Machine-learning estimates, not calculations

We ran ML-predicted HSE06 on P occupying one Si site immediately neighbouring the Na_C substitutional defect in 3C-SiC (remark: shallow levels aren't counted) and found that its thermodynamic +2/+1 level above the valence band is 0.51 eV. We ran ML-HSE06 on the K_Cd-V_Te pair in zinc-blende CdTe (F-43m) and found that its binding energy in the neutral charge state is 1.89 eV. When the Ge_Al-Li_Al complex in alpha-Al2O3 is calculated with ML-predicted HSE06, the complex binding energy with E_F at the valence band's top is -0.21 eV. We ran estimated DFT-HSE06 on vanadium in an interstitial position next to B at the Ga position in gallium mononitride (GaN) and found that its E_bind for Fermi energy at the valence band edge (positive means attraction) is 1.43 eV. We ran estimated HSE06 on the +1 state of N(O) diffusing via V(O) in HfO2 (polar orthorhombic) and found that its hopping barrier for long-range diffusion is 1.27 eV. When Ru(i)^+2 in zinc-blende InP is calculated with ML-r2SCAN, the migration barrier is 1.29 eV. When a Sc_Al substitution beside a Mg_Al substitution in wurtzite AlN is calculated with ML-estimated HSE06, the binding energy (attraction positive) for Mg_Al(-1) + Sc_Al(0) → Mg_Al–Sc_Al(-1) is 0 eV. When Cd_i in the +2 charge state in LiTaO3 (R3c) (rhombohedral) is calculated with ML-r2SCAN, the energy barrier for diffusion (excluding formation) is 1.67 eV. We ran surrogate HSE06 on a nearest-neighbor pair of a N_O substitution and a Lu_Si substitution in sinoite (Si2N2O) and found that its binding energy of the 0 complex is 0.91 eV. When Si on Ge's site next to interstitial vanadium (V, which isn't a vacancy) in diamond-cubic Ge (Fd-3m) is calculated with ML-HSE06 hybrid DFT, the pair binding energy (Si_Ge^× + vanadium_i^• → (Si_Ge–vanadium_i)^•, energy cost of separating the pair) is 0.12 eV. When the Cu_Sc-H_i pair in cubic Sc2O3 (Ia-3) is calculated with ML-HSE06, the binding energy (positive if they attract) (Cu_Sc(+1) + H_i(+1) → Cu_Sc–H_i(+2)) is 0.21 eV. When Si(i) carrying total charge 0 in InGaAs2 (P-4m2) (ordered zinc-blende) is calculated with ML-estimated HSE06, the activation energy for migration is 0.62 eV. When B substituting for N in the first coordination shell of substitutional Na on the B site in cubic BN is calculated with ML-estimated HSE06 (remark: shallow levels aren't counted), the (-1/-2) level measured from the valence band maximum is 3.62 eV. We ran estimated HSE06 on a nearest-neighbor pair of an extra, interstitial Ni atom and an extra, interstitial H atom in m-ZrO2 and found that its fixed-charge binding energy (q = +1) is 0.33 eV. When Ni on the Si site next to a F atom at an interstitial site in zinc-blende SiGe (an ordered alloy) is calculated with estimated HSE06, the binding energy associated with Ni_Si(0) + F_i(+1) → Ni_Si–F_i(+1) is 0.46 eV. When one Zn atom in place of a host Si atom with Si at a site normally held by N as its nearest neighbour in β-Si3N4 (P63/m) is calculated with estimated HSE06, the equilibrium binding energy at the conduction band's bottom is -0.72 eV. When the Cu_Hf-Y_Hf complex in hafnon, HfSiO4 is calculated with ML-HSE06, the energy gain upon Cu_Hf(-1) + Y_Hf(-1) → Cu_Hf–Y_Hf(-2) is -0.03 eV. We ran ML-estimated HSE06 on Ni at an interstitial site in the first coordination shell of C at an interstitial site in silicon and found that its stabilization energy of the pair in C_i(0) + Ni_i(0) → C_i–Ni_i(0) is 0.88 eV. When the first-neighbour pair formed by the Ga_Si substitutional defect and H at an interstitial site in α-quartz SiO2 is calculated with ML-HSE06 (remark: shallow levels aren't counted), the 0/-2 ionization level above the VBM is 6.44 eV. When the As_La-V_O complex in hexagonal La2O3 (P-3m1) is calculated with estimated HSE06 (remark: shallow levels aren't counted), the transition level above valence band (+4/+2) is 2.35 eV. We ran estimated HSE06 on Zr on Ga's site next to interstitial Co in β-Ga2O3 (remark: shallow levels aren't counted) and found that its transition level above valence band (+2/0) is 4.16 eV. When a Ni interstitial beside Sc replacing a Mg atom in rock-salt MgO is calculated with ML-HSE06, the pair binding energy (Sc_Mg(0) + Ni_i(0) → Sc_Mg–Ni_i(0)) is 0.47 eV. When a single H interstitial and a single C atom replacing Zn side by side in zincite (ZnO) is calculated with surrogate HSE06 (remark: shallow levels aren't counted), the transition level above valence band (+3/+1) is 1.49 eV. We ran estimated HSE06 on the B_Zn substitutional defect in the first coordination shell of a single As atom replacing Te in ZnTe (F-43m) and found that its fixed-charge binding energy (q = 0) is 0.64 eV.